Rough figures, taken from calculations and perturbed at random.

The approximate PBE0 prediction for the binding energy (positive if they attract) (F_O(+1) + In_Sn(0) → F_O–In_Sn(+1)) of F on O's site next to In on Sn's site in rutile SnO2 (P42/mnm) is 0.81 eV.
Using approximate PBE0, we find that the binding energy (positive if they attract) (Ga_Al(0) + v_O(0) → Ga_Al–v_O(0)) for the Ga$_{Al}$–v$_{O}$ center in θ-Al$_{2}$O$_{3}$ (C2/m) is about 1.62 eV.
Applied to Fm-3m Co2FeAl(111) on C2/m As2Te3(100) (remark: this method failed a lab check: a barrier's change between two metals on one substrate), approximate r2SCAN+rVV10 with HSE06 band edges gives the electron barrier as 0.12 eV.
Estimated electron barrier from the first layer into the second for the β-Al$_{1.5}$In$_{0.25}$Ga$_{0.25}$O$_{3}$/β-(Al$_{x}$Ga$_{1-x}$)$_{2}$O$_{3}$ (x = 0.25) interface (substrate: β-Ga$_{2}$O$_{3}$(010)) (approximate dielectric-dependent hybrid + SOC): -0.42 eV.
Within the approximate HSE06 hybrid DFT approximation, the top of the highest hop in which the guest moves for O-vacancy-assisted migration of O-site N in polar orthorhombic HfO$_{2}$ (charge state +1) takes the value 1.6 eV.
For a system consisting of B on Mg's site next to Ti on Mg's site in MgO (Fm-3m) (remark: B_Mg–Ti_Mg can rearrange into a lower defect), the approximate HSE06 hybrid DFT transition level below conduction band (0/-1) is about 0.76 eV.
Question: For Fe hopping between interstitial positions in monoclinic HfO$_{2}$ (charge state 0, unpaired electrons: 2), what is the upper bound on the migration barrier (in all three dimensions) in approximate r2SCAN meta-GGA? Answer: 2.9 eV.
We report the approximate HSE06 hybrid DFT binding energy (positive if they attract) (In_Sn(-1) + K_Sn(-1) → In_Sn–K_Sn(-2)) for In on Sn's site next to K on Sn's site in alpha-SnO (P4/nmm) as about -0.3 eV.
Result for a film of crystalline MoNbN$_{2}$ on amorphous HfSiO$_{4}$ (remark: a learned potential made the glass), approximate r2SCAN meta-GGA level, unrelaxed work of separation: 1.42 J/m².
